Estimates for ideal, clean interfaces

crystal & functional & remark & result \\
\hline
tetragonal tantalum phosphide (103) grown on tetragonal hafnium dihydride (112) & ML-r2SCAN+rVV10 & - & work of interfacial separation 2.76 J m-2 \\
Mo-ended trimolybdenum silicide (110)/Pt$_3$Sn(111) interface & ML-r2SCAN+rVV10 & this method has passed no lab check, and failed one on pairs that react & work of separation (WoS) 3.96 J m-2 \\
Al$_2$SiO$_5$(001)/lithium(110) interface & ML-r2SCAN+rVV10 & this method failed a lab check: a work of adhesion's change between two substrates & work of separation (WoS) 1.58 J m-2 \\
tetragonal pentatungsten trisilicide (100) grown on trigonal zirconium ditelluride (0001) & ML-r2SCAN+rVV10 & - & work of interfacial separation 1.18 J m-2 \\
bcc tantalum(110) grown on rhombohedral calcium cyanamide (01-12) & ML-r2SCAN+rVV10 & this method failed a lab check: work of separation & work of interfacial separation 1.15 J m-2 \\
β-Ba$_2$TiO$_4$(010) grown on 4H silicon carbide (0001)B & ML-r2SCAN+rVV10 & - & work of interfacial separation 1.86 J m-2 \\
orthorhombic scandium digermanide (010) grown on L12 ScRh$_3$(110) & ML-r2SCAN+rVV10 & - & work of interfacial separation 4.34 J m-2 \\
D03 triiron aluminide (110) grown on tetragonal SrNb$_4$O$_6$(001) & ML-r2SCAN+rVV10 & - & work of interfacial separation 1.8 J m-2 \\
P6/mmm MgB2(10-11) on P6/mmm LaCu2(10-11) & ML-r2SCAN+rVV10 & - & work of interfacial separation 2.27 J m-2 \\
hexagonal Pt$_2$Ge(10-10) grown on fcc silver(110) & ML-r2SCAN+rVV10 & - & work of interfacial separation 2.41 J m-2 \\
hexagonal rhenium(0001) grown on β-TeO$_3$(0001) & ML-r2SCAN+rVV10 & this method failed a lab check: work of separation & work of interfacial separation 5.61 J m-2 \\
hexagonal holmium(10-10) grown on trigonal BaMg$_2$As$_2$(10-11) & ML-r2SCAN+rVV10 & this method failed a lab check: work of separation & work of interfacial separation 1.29 J m-2 \\
rhombohedral LiRhO$_2$(10-14) grown on β-Lu$_2$Si$_2$O$_7$(010) & ML-r2SCAN+rVV10 & - & work of interfacial separation 1.39 J m-2 \\
tetragonal copper dialuminide (110) grown on orthorhombic Pd$_3$B(010) & ML-r2SCAN+rVV10 & - & work of interfacial separation 3.6 J m-2 \\
AlB2-type ThNi$_2$(10-10) grown on chalcopyrite silver aluminum telluride (103) & ML-r2SCAN+rVV10 & this method failed a lab check: work of separation & work of interfacial separation 2.54 J m-2 \\
rock salt-type tantalum nitride (001)/platinum(111) interface & ML-r2SCAN+rVV10 & this method has passed no lab check, and failed one on pairs that react & work of separation (WoS) 4.34 J m-2 \\